A fitted model's guesses for known or invented materials (not calculations):

ML-r2SCAN predicts that the HfO2–AlCd interface (remark: a learned potential made the glass) has an unrelaxed work of adhesion of 1.55 J/m².
ML-r2SCAN predicts that orthorhombic BaZrO(TeO3)2 (Ama2) has an ε_inf of 4.23.
ML-HSE06 + SOC predicts that the junction between Ga0.125In0.875As and Ga0.25In0.75As, strained to InAs0.9375Sb0.0625 (110) (remark: this method failed a lab check) has a conduction band offset (In0.75Ga0.25As relative to In0.875Ga0.125As) of -0.03 eV.
ML-r²SCAN with HSE06 band edges gives silicon at the iron position (Si_Fe) in orthorhombic Fe2GeO4F2 (Pnma) (at the chemical potential limit most favorable to the defect) (remark: further charges may be stable) a formation energy ΔEf with the Fermi level at the center of the bandgap of 0.77 eV.
ML-r2SCAN gives cubic Sr-Ni-In compound Sr3Ni4In4 (I-43m) a shear elastic modulus of 30.6 GPa.
ML-r²SCAN and r²SCAN+rVV10 gives monoclinic C4H7TlO6 (Cc) an ε_inf of 2.80.
ML-r²SCAN+rVV10 with HSE06 band edges gives Se on Zn's site in Zn2TeSe (I-42d) (in the growth that favours it most) (remark: further charges may be stable) a formation energy ΔEf with the Fermi level at the center of the bandgap of 2.37 eV.
ML-HSE06 + SOC predicts that the junction between In0.125Al0.875As0.4375P0.5625 and Ga0.9375Al0.0625As, strained to InP (001) (remark: this method failed a lab check) has a valence band offset (In0.125Al0.875As0.4375P0.5625 relative to Al0.0625Ga0.9375As) of -0.61 eV.